These calculated values have been blurred a little, so none is exact

According to approximate HSE06, Y_Hf–Zr_Hf in ferroelectric orthorhombic HfO₂ has a pairing energy for Y_Hf⁻¹ + Zr_Hf⁰ → (Y_Hf-Zr_Hf)⁻¹ (positive if bound) of 0.54 eV. According to approximate HSE06, Ga_Si–Mg_Si in 4H-SiC has a pairing energy for neutral defects (positive if bound) of 1.08 eV.